Estimates for ideal, clean interfaces

Au(100) (Fm-3m)/KH(110) (Fm-3m) interface by surrogate r2SCAN+rVV10 (remark: this method failed a lab check: work of separation) → W_sep 1.1 J m-2
BaSiF6(11-20) (R-3m)/Cu2HgSiS4(010) (Pmn21) interface by surrogate r2SCAN+rVV10 → W_sep 0.2 J m-2
V3Sn(100) (Pm-3n)/Ca4As2O(001) (I4/mmm) interface by surrogate r2SCAN+rVV10 (remark: this method failed a lab check: work of separation) → W_sep 1.4 J m-2
Hf3AlN(021) (Cmcm)/SrTl(110) (Pm-3m) interface by surrogate r2SCAN+rVV10 → W_sep 2 J m-2
WB(001) (I41/amd)/LuIr2(110) (Fd-3m) interface by surrogate r2SCAN+rVV10 → W_sep 4.4 J m-2
interface between CuPd(110) and Pd-terminated PdCoO2(0001) by surrogate r2SCAN+rVV10 (remark: this method has passed no lab check, and failed one on pairs that react) → W_sep 4.2 J m-2
FeCo(110) (Pm-3m)/La2O3(0001) (P-3m1) interface by surrogate r2SCAN+rVV10 (remark: this method failed a lab check: work of separation) → W_sep 1.3 J m-2
LaBr3(10-10) (P63/m)/TlI(010) (Cmcm) interface by surrogate r2SCAN+rVV10 → W_sep 0.2 J m-2
interface between Pb(001) and V2O5(001) by surrogate r2SCAN+rVV10 (remark: this method failed a lab check: a work of adhesion's change between two substrates) → W_sep 0.6 J m-2
PtP2(110) (Pa-3)/WSe2(0001) (P63/mmc) interface by surrogate r2SCAN+rVV10 → W_sep 0.4 J m-2
Ru(0001) (P63/mmc)/Nb5N6(0001) (P63/mcm) interface by surrogate r2SCAN+rVV10 → W_sep 2.6 J m-2
Ho(10-11) (P63/mmc)/ZrC(100) (Fm-3m) interface by surrogate r2SCAN+rVV10 → W_sep 2.6 J m-2
Ru(10-10) (P63/mmc)/YGa2(10-11) (P6/mmm) interface by surrogate r2SCAN+rVV10 → W_sep 3.7 J m-2
V3Ge(111) (Pm-3n)/MgPd(110) (Pm-3m) interface by surrogate r2SCAN+rVV10 → W_sep 2.8 J m-2
TiW(100) (Fd-3m) [bcc (100)]/PdHg(101) (P4/mmm) interface by surrogate r2SCAN+rVV10 → W_sep 3.3 J m-2
NbN(10-12) (P-6m2)/Hf2Si(211) (I4/mcm) interface by surrogate r2SCAN+rVV10 → W_sep 4.1 J m-2